Machine-learning estimates, not calculations

Crystal & Functional & Remark & Work of separation [J/m²] \\
\hline
corundum-type Al$_{2}$O$_{3}$(0001) covered by CuAu(101) & ML-r2SCAN+rVV10 & this method failed a lab check: a work of adhesion's change between two substrates & 1.19 \\
cubic YPtSb(110) with a cubic AlP(110) overlayer & ML-r2SCAN+rVV10 & - & 1.23 \\
Fm-3m ThP(100) on P42/mnm IrO2(100) & ML-r2SCAN+rVV10 & - & 3.3 \\
orthorhombic Pd$_{3}$B(001) with a tetragonal Zr$_{3}$Te(100) overlayer & ML-r2SCAN+rVV10 & - & 3.26 \\
tetragonal Ti$_{5}$Te$_{4}$(110) with a cubic CuAu$_{3}$(100) overlayer & ML-r2SCAN+rVV10 & - & 1.4 \\
hexagonal Sc$_{5}$Si$_{3}$(0001) with a cubic Rh$_{2}$P(111) overlayer & ML-r2SCAN+rVV10 & - & 3.28 \\
P63/mmc Ti2GaC(0001) on P63/mmc Pr(0001) & ML-r2SCAN+rVV10 & - & 2.92 \\
rhombohedral GaF$_{3}$(01$\bar{1}$2) with a hexagonal GaN(10$\bar{1}$0) overlayer & ML-r2SCAN+rVV10 & - & 1.06 \\
P63/mmc CrSb(0001) on Pm-3m NbO(100) & ML-r2SCAN+rVV10 & - & 2.81 \\
hexagonal CrSb(0001) with a monoclinic TaTe$_{2}$(20$\bar{1}$) overlayer & ML-r2SCAN+rVV10 & - & 1.11 \\
rhombohedral YOF(0001) with a cubic NdTe(100) overlayer & ML-r2SCAN+rVV10 & this method failed a lab check: work of separation & 0.46 \\
cubic KCl(100) with a cubic Ta(110) overlayer & ML-r2SCAN+rVV10 & this method failed a lab check: work of separation & 0.36 \\
tetragonal Ir$_{3}$Si(001) with a cubic TbZn(110) overlayer & ML-r2SCAN+rVV10 & - & 4.46 \\
tetragonal Mo$_{5}$Si$_{3}$(100) with a hexagonal NbAu$_{2}$(10$\bar{1}$1) overlayer & ML-r2SCAN+rVV10 & - & 3.65 \\
tetragonal MgSb$_{2}$O$_{6}$(001) with an orthorhombic HfSi(210) overlayer & ML-r2SCAN+rVV10 & this method failed a lab check: work of separation & 3.43 \\
Im-3m Ir3Ge7(100) on Pm-3m TiIr3(100) & ML-r2SCAN+rVV10 & - & 4.15 \\
cubic SrTiO$_{3}$(100) with a cubic BaZrO$_{3}$(100) overlayer & ML-r2SCAN+rVV10 & - & 1.71 \\
tetragonal CaCrO$_{4}$(100) with a cubic BeSe(111)A overlayer & ML-r2SCAN+rVV10 & - & 1.09 \\
rhombohedral B$_{6}$O(10$\bar{1}$1) with an orthorhombic BeSiN$_{2}$(010) overlayer & ML-r2SCAN+rVV10 & - & 2.78 \\
orthorhombic HfSi(001) with a monoclinic TaSb$_{2}$(20$\bar{1}$) overlayer & ML-r2SCAN+rVV10 & - & 1.6 \\
tetragonal Mo$_{5}$Si$_{3}$(101) with a cubic VIr$_{3}$(111) overlayer & ML-r2SCAN+rVV10 & - & 5.07 \\
cubic Xe(100) with a tetragonal AgInSe$_{2}$(110) overlayer & ML-r2SCAN+rVV10 & - & 0.17 \\
Ti-ended Ti$_{2}$AlC(0001) covered by Sn(100) & ML-r2SCAN+rVV10 & this method has passed no lab check, and failed one on pairs that react & 3.4 \\
trigonal Ti$_{6}$O(0001) with a hexagonal ThIr$_{5}$(0001) overlayer & ML-r2SCAN+rVV10 & - & 7.24 \\
NbC(001) covered by Ta(110) & ML-r2SCAN+rVV10 & this method has passed no lab check, and failed one on pairs that react & 3.94 \\
hexagonal MoP(10$\bar{1}$0) with a hexagonal AuSn(10$\bar{1}$1) overlayer & ML-r2SCAN+rVV10 & - & 1.8 \\
cubic YZn(110) with a hexagonal TiSe(10$\bar{1}$0) overlayer & ML-r2SCAN+rVV10 & - & 1.6 \\
orthorhombic SiS$_{2}$(110) with an orthorhombic Bi$_{2}$GeO$_{5}$(100) overlayer & ML-r2SCAN+rVV10 & - & 0.22 \\
rhombohedral NaErS$_{2}$(10$\bar{1}$4) with a cubic TiIr$_{3}$(110) overlayer & ML-r2SCAN+rVV10 & this method failed a lab check: work of separation & 1.82 \\
P63/mmc AuSn(0001) on Cmcm MgTi2O5(110) & ML-r2SCAN+rVV10 & this method failed a lab check: work of separation & 0.46 \\
rhombohedral InSe(0001) with an orthorhombic BaCu$_{2}$S$_{2}$(100) overlayer & ML-r2SCAN+rVV10 & - & 0.54 \\
orthorhombic ZrGe$_{2}$(010) with a cubic Ni$_{3}$Ge(110) overlayer & ML-r2SCAN+rVV10 & - & 3.97 \\